Estimated by a model fitted to DFT

formula, symmetry, case, method, result
beta-CSi, -, defect pair of substitutional nitrogen on the silicon site and substitutional beryllium on the silicon site, ML-estimated HSE06, pairing energy (energy released on pairing) for E_F at the VBM 0.48 eV
monoclinic HfO2, P21/c, defect pair of a missing oxygen atom and substitutional molybdenum on the hafnium site, ML-HSE06, pairing energy (energy released on pairing) for E_F at the CBM 1.58 eV
ZrO2, P42/nmc, "As migration by the vacancy mechanism, tetragonal, on O's site, paired with a vacancy of O, charge +1", surrogate r2SCAN, migration barrier 2.06 eV